Rb2TcBr6 in Fm-3m by ML-r2SCAN+rVV10 → hole effective mass m_h* 1.92 m_0
zinc fluoride ZnF3 in C2/m, #12 by ML-r2SCAN+U+rVV10 → hole effective mass m_h* 4.2 m_0
Li6WN4 in P63mc by ML-r2SCAN → hole effective mass m_h* 2.56 m_0
CaO8P2Pt in C2/m, #12 by ML-r2SCAN → hole effective mass m_h* 2.95 m_0
potassium zinc indium chloride KZnInCl4 in P2_1/m, #11 by ML-r2SCAN+rVV10 → hole effective mass m_h* 1.61 m_0
rubidium potassium thallium chloride RbK2TlCl4 in P2/m, #10 by ML-r2SCAN+rVV10 → hole effective mass m_h* 3.5 m_0
cesium copper zirconium sulfide Cs2Cu2ZrS4 in C222, #21 by ML-r2SCAN+rVV10 → hole effective mass m_h* 2.12 m_0
NaGeH2SI3 in Cc, carriers: holes by ML-HSE06 with spin-orbit coupling where it matters, averaged at 300 K, over all directions → average hole effective mass (HSE06) 0.70 m_0
In3Ga5O12 in Ia-3d by ML-r2SCAN → hole effective mass m_h* 8.4 m_0
rubidium lithium cerium selenide Rb3LiCe2Se6 in Pmmm, #47 by ML-r2SCAN+rVV10 → hole effective mass m_h* 2.16 m_0
BiB3O6 in Pca21 by ML-r2SCAN → hole effective mass m_h* 2.47 m_0
AlCuSn3Se2S6 in P1 by ML-r2SCAN → hole effective mass m_h* 1.71 m_0
lutetium hafnium oxide Lu4HfO8 in Cmcm, #63 by ML-r2SCAN+rVV10, without spin-orbit coupling, averaged at 300 K, over all directions → average effective mass of holes 2.20 m_0
AuNb11O40Sr8Tl4 in P4/m, #83 by ML-r2SCAN → hole effective mass m_h* 3.7 m_0
ZnCo2AuO6 in R3 by ML-r2SCAN+U → hole effective mass m_h* 4.3 m_0
thallium uranium selenide Tl4USe4 in C2/m, #12 by ML-r2SCAN+rVV10 → hole effective mass m_h* 3.4 m_0
CaMnO8S2 in P-3m1, #164 by ML-r2SCAN+U → hole effective mass m_h* 4.4 m_0
ORb2S3U in Immm, #71 by ML-r2SCAN+rVV10 → hole effective mass m_h* 1.22 m_0
SrGe2As2 in P42mc by ML-r2SCAN+rVV10 → hole effective mass m_h* 0.259 m_0
YTeF in P4/nmm by ML-r2SCAN → hole effective mass m_h* 0.44 m_0
strontium aluminum telluride SrAl2Te4 in P-1, #2 by ML-r2SCAN → hole effective mass m_h* 0.68 m_0
SrIn2S4 in Pnma by ML-r2SCAN → hole effective mass m_h* 1.47 m_0
SrAl2SiO6 in C2/c by ML-r2SCAN → hole effective mass m_h* 3.5 m_0
calcium tungsten zirconium oxide Ca2WZrO6 in P2_1/c, #14 by ML-r2SCAN+U → hole effective mass m_h* 5.5 m_0
uranium magnesium selenide UMgSe3 in Pnma, #62 by ML-r2SCAN → hole effective mass m_h* 2.50 m_0
lithium cadmium nickel fluoride Li2CdNiF6 in R3, #146 by ML-r2SCAN+U → hole effective mass m_h* 14.4 m_0
CaCuLaO6Ru in P1, #1 by ML-r2SCAN → hole effective mass m_h* 2.60 m_0
Na5TlF6 in C2/m by ML-r2SCAN → hole effective mass m_h* 2.85 m_0
sodium magnesium zinc telluride Na6Mg10ZnTe14 in P4/mmm, #123, carriers: holes by ML-HSE06 with spin-orbit coupling where it matters, averaged at 300 K, over all directions → average hole effective mass (HSE06) 0.65 m_0
ClHoO3Te in Pnma, #62 by ML-r2SCAN → hole effective mass m_h* 4.1 m_0
double perovskite ErNbO6Sr2 by ML-r2SCAN → hole effective mass m_h* 4.9 m_0
Ge2MgNiO6 in C2/c, #15 by ML-r2SCAN → hole effective mass m_h* 6.9 m_0